{"formula": "non-crystalline In2O3-SnO2-MgO (molar ratio 57.5:31.5:11)", "xc": "ML-r2SCAN+rVV10", "remark": "a learned potential made the glass", "ΔE_form [eV/atom]": -1.83}